Surrogate-model predictions

According to ML-estimated r²SCAN+rVV10, Ni3P(110) on Ni3S2(21-31) has an interfacial work of separation of 1.54 J m⁻².
According to ML-estimated r²SCAN+rVV10, Co2MnSi(111) on CdUO4(010) (remark: this method failed a lab check: work of separation) has an interfacial work of separation of 2.03 J m⁻².
At the ML-estimated r²SCAN+rVV10 level, Ti3O(10-10) on ScSi(010) shows an interfacial work of separation of 2.36 J m⁻².
According to ML-estimated r²SCAN+rVV10, PtSi(011) on Ca2ZnN2(001) (remark: this method failed a lab check: work of separation) has an interfacial work of separation of 2.08 J m⁻².
At the ML-estimated r²SCAN+rVV10 level, K(100) on ScAl3(100) shows an interfacial work of separation of 0.75 J m⁻².
At the ML-estimated r²SCAN+rVV10 level, Pm-3m TiIr3(100) on P21/c NdS2(010) (remark: this method failed a lab check: work of separation) shows an interfacial work of separation of 2.48 J m⁻².
At the ML-estimated r²SCAN+rVV10 level, LaSb5O12(10-14) on IrF3(10-14) shows an interfacial work of separation of 2.05 J m⁻².
At the ML-estimated r²SCAN+rVV10 level, Pmc21 AlInN2(010) [wurtzite (10-10)] on I41/a BaWO4(001) shows an interfacial work of separation of 0.88 J m⁻².
At the ML-estimated r²SCAN+rVV10 level, KSmS2(10-14) on BaPbO3(100) shows an interfacial work of separation of 1.03 J m⁻².
At the ML-estimated r²SCAN+rVV10 level, hexagonal Co(10-11) on HoMg(110) shows an interfacial work of separation of 3.29 J m⁻².
At the ML-estimated r²SCAN+rVV10 level, I4/mmm Sr3Ti2O7(001) on Pm-3m TlBr(100) shows an interfacial work of separation of 0.41 J m⁻².
According to ML-estimated r²SCAN+rVV10, Y4C5(100) on Co2B(110) has an interfacial work of separation of 2.58 J m⁻².
At the ML-estimated r²SCAN+rVV10 level, fcc Co(100) on TiC(100) shows an interfacial work of separation of 3.38 J m⁻².
At the ML-estimated r²SCAN+rVV10 level, P63/mmc CrSb(0001) on Pmmn CuTe(001) shows an interfacial work of separation of 1.39 J m⁻².
According to ML-estimated r²SCAN+rVV10, Er(0001) on Ba3P4(100) (remark: this method failed a lab check: work of separation) has an interfacial work of separation of 2.23 J m⁻².
According to ML-estimated r²SCAN+rVV10, P63/mmc La(0001) on I4/m Nb21S8(100) has an interfacial work of separation of 2.53 J m⁻².